Estimates, from a fitted model

# ML-estimated bandgap [electronvolts]
CoF3Rb0.6Na0.4 | 4.53
Cs$_{2}$LiGdCl$_{6}$ (cesium lithium gadolinium chloride) | 6.20
Li$_{1.84}$Cs$_{0.16}$TiWO$_{6}$ | 3.41
Zr2N2Se (P63/mmc) | 2.51
Na$_{0.9}$Tl$_{0.1}$Ag$_{5}$Te$_{3}$ (sodium thallium silver telluride) | 0.59
Pr$_{0.01}$La$_{0.99}$Cl$_{3}$ (praseodymium lanthanum chloride) (P6$_{3}$/m) | 6.88
ordered Cs$_{0.5}$Na$_{0.5}$Br (I4/mcm) | 6.54
CoCu2GeSe4 | 1.31
GeS$_{0.97}$Be$_{0.03}$ | 1.66
CdSe$_{0.13}$S$_{0.87}$ | 2.24
CdGa$_{4}$Se$_{7}$ (cadmium gallium selenide) | 2.50
Rb$_{2}$Gd$_{2}$Sb$_{2}$Se$_{9}$ | 1.37
Cs$_{2}$AgBiBr$_{4.39}$I$_{1.61}$ | 2.17
Cs$_{2}$Ga$_{0.1}$Sn$_{0.97}$I$_{5.9}$ (cesium gallium tin iodide) | 1.17
RbAl5PbO9 | 4.75
Al$_{1.32}$Ga$_{0.68}$O$_{3}$ (aluminum gallium oxide) | 7.03
LaTiNSe$_{2}$ | 0.50
Tl$_{2}$GeS$_{3}$ | 2.09
Ca$_{0.9}$Hg$_{0.1}$MnO$_{3}$ (calcium mercury manganese oxide) | 1.44
Si$_{3}$PtC$_{2}$N$_{6}$ | 4.28
P$_{6}$H$_{4}$BrN$_{11}$ | 5.42
Pr(CuSe)3 | 1.10
BeGeP$_{2}$ | 1.83
LaFeP$_{2}$O$_{8}$ | 2.97
Gd$_{0.01}$Eu$_{0.99}$CoO$_{3}$ (gadolinium europium cobalt oxide) | 1.27
Ge$_{0.79}$TePb$_{0.21}$ | 0.52
Cs$_{3}$Gd$_{10}$C$_{4}$Br$_{21}$ | 2.15
YbFe$_{0.98}$Al$_{0.02}$O$_{3}$ (ytterbium iron aluminum oxide) | 2.18
Mg$_{2}$PtS$_{4}$ (magnesium platinum sulfide) | 1.62
Ge$_{0.63}$Sn$_{0.37}$Bi$_{2}$Te$_{4}$ | 0.20
Ba$_{3}$Na$_{2}$SiAu$_{2}$I$_{10}$ | 2.36
NiSiN$_{2}$ | 2.23